Calculated results with some random noise added

Calculations on F(i) diffusion in platinum with approximate r2SCAN yield a 3D migration barrier of 0.4 eV.
Calculations on F(i) diffusion in silver with approximate r2SCAN yield a 3D migration barrier of 0.02 eV.
With approximate r2SCAN, we obtain for Pd migration by the interstitial mechanism in ZnO in P63mc (wurtzite, charge +1, unpaired electrons: 1) a migration energy in the (0 0 1) plane of 0.54 eV.
Calculations on W migration by the interstitial mechanism in HfO2 in Pca21 (polar orthorhombic, charge +2) with approximate r2SCAN yield a [1 0 0] migration barrier of 2.35 eV.
Calculations on Cl(i) diffusion in aluminum nitride (q=-1) with approximate HSE06 (remark: r2SCAN's barrier changed by +0.32 eV from the smaller supercell to the larger, so it may not be converged in the cell's size) yield a migration energy in the (0 0 1) plane of 1.35 eV.
With approximate r2SCAN, we obtain for Cr(i) diffusion in gallium nitride (q=+3, unpaired electrons: 3) a migration energy in the (0 0 1) plane of 1.97 eV.
Calculations on Zn-vacancy-assisted migration of Zn-site Si in zinc telluride (q=0) with approximate r2SCAN yield a 3D migration barrier of 2.1 eV.
With approximate r2SCAN, we obtain for Ni-vacancy-assisted migration of Ni-site Zn in nickel a 3D migration barrier of 1.36 eV.
Calculations on H migration by the interstitial mechanism in BN in P63/mmc (hexagonal, charge +1) with approximate r2SCAN yield a migration energy in the (0 0 1) plane of 0.9 eV.
With approximate r2SCAN, we obtain for Ga-vacancy-assisted migration of Ga-site Fe in gallium antimonide (q=-3, unpaired electrons: 5) a 3D migration barrier of 1.55 eV.
Calculations on Cd-vacancy-assisted migration of Cd-site Cu in cadmium telluride (q=-3) with approximate r2SCAN (remark: The guest and the vacancy have formal charges of one sign, so they may repel, and be kept together only by the definition) yield a 3D migration barrier of 0.45 eV.
With approximate r2SCAN, we obtain for Pt migration by the vacancy mechanism in TiC in Fm-3m (rock-salt, on Ti's site, paired with a vacancy of Ti) (remark: The search reached its limit of time before it had tried every likely hop, so a lower path is likelier than usual; In r2SCAN the search met a form with two or more host atoms on other elements' sites, 3.2 eV under the path's top; The C atoms round a vacancy of Ti can bond to each other in many ways, of which a search meets only some) a 3D migration barrier of 5.7 eV.
Calculations on C(i) diffusion in ordered ferroelectric HZO (q=-2) with approximate r2SCAN yield a [1 0 0] migration barrier of 1.38 eV.
Calculations on P(i) diffusion in fluorite-type calcium fluoride (q=+5) with approximate r2SCAN (remark: 7 of the search's elastic bands or relaxations gave no result, which could hide a lower path; In r2SCAN a form with the displaced host atom further from the guest, or the host further rearranged, lies up to 0.1 eV below the lowest compact form; In r2SCAN the search met a form with two or more host atoms on other elements' sites, 2.6 eV under the path's top) yield a 3D migration barrier of 2.61 eV.
With approximate r2SCAN, we obtain for Si-vacancy-assisted migration of Si-site S in 4H-silicon carbide (q=-2) a migration energy in the (0 0 1) plane of 4.47 eV.
With approximate r2SCAN, we obtain for Si-vacancy-assisted migration of Si-site B in C54 titanium disilicide a [1 1 0] migration barrier of 0.73 eV.
With approximate HSE06, we obtain for P(i) diffusion in zircon-type ZrSiO4 (q=-1) a [0 0 1] migration barrier of 0.25 eV.
Calculations on Sn(i) diffusion in rhombohedral lithium tantalate (q=+4) with approximate HSE06 (remark: In r2SCAN the search met a form with two or more host atoms on other elements' sites, 2.0 eV under the path's top) yield a 3D migration barrier of 4.45 eV.
Calculations on Ag(i) diffusion in magnesium oxide (q=+1) with approximate r2SCAN yield a 3D migration barrier of 0.02 eV.
With approximate r2SCAN, we obtain for Ni(i) diffusion in α-quartz germanium dioxide (q=+2, unpaired electrons: 2) a [0 0 1] migration barrier of 0.11 eV.
With approximate r2SCAN, we obtain for Hf(i) diffusion in hexagonal lanthanum oxide (q=+2, unpaired electrons: 2) (remark: The lowest form's or the saddle's largest moves, in the smaller cell and then in HSE06, add up to over 0.8 Å, so HSE06's value is less sure) a migration energy in the (0 0 1) plane of 1.71 eV.
With approximate HSE06, we obtain for Ni migration by the interstitial mechanism in Sc2O3 in Ia-3 (bixbyite, charge 0) a 3D migration barrier of 0.43 eV.
Calculations on Cu-vacancy-assisted migration of Cu-site Ru in copper with approximate r2SCAN yield a 3D migration barrier of 1.3 eV.
With approximate HSE06, we obtain for He(i) diffusion in tetragonal strontium titanate (q=0) a 3D migration barrier of 0.63 eV.
With approximate r2SCAN, we obtain for Ga(i) diffusion in bulk 2H-tungsten diselenide (q=+1) (remark: r2SCAN's barrier changed by -0.13 eV from the smaller supercell to the larger, so it may not be converged in the cell's size) a migration energy in the (0 0 1) plane of 1.69 eV.
With approximate r2SCAN, we obtain for W(i) diffusion in silicon (q=0) (remark: At the highest saddle the closed shell isn't the lowest electronic state; If the spin changes on the way, to 2 unpaired electrons, the barrier in r2SCAN could be as low as 2.33 eV; If the spin changes on the way, to 2 unpaired electrons, the barrier in HSE06 could be as low as 2.27 eV; If the spin changes on the way, to 4 unpaired electrons, the barrier in r2SCAN in the smaller cell could be as low as 2.49 eV) a 3D migration barrier of 2.53 eV.
With approximate HSE06, we obtain for Ca(i) diffusion in garnet YAG (q=+2) a 3D migration barrier of 0.54 eV.
With approximate HSE06, we obtain for Ag migration by the interstitial mechanism in SnO in P4/nmm (tetragonal, charge +1) a migration energy in the (0 0 1) plane of 0.71 eV.
Calculations on H(i) diffusion in rhombohedral yttrium oxyfluoride (q=+1) with approximate r2SCAN yield a migration energy in the (0 0 1) plane of 0.65 eV.
With approximate r2SCAN, we obtain for Ru(i) diffusion in diamond-cubic carbon (q=0, unpaired electrons: 2) (remark: If the spin changes on the way, to 0 unpaired electrons, the barrier in r2SCAN could be as low as 4.01 eV; If the spin changes on the way, to 0 unpaired electrons, the barrier in HSE06 could be as low as 3.85 eV) a 3D migration barrier of 4.15 eV.
Calculations on Be(i) diffusion in zinc-blende ZnS (q=+2) with approximate r2SCAN yield a 3D migration barrier of 1.21 eV.
Calculations on Ni-vacancy-assisted migration of Ni-site Zr in orthorhombic nickel monosilicide with approximate r2SCAN yield a [0 1 0] migration barrier of 1.84 eV.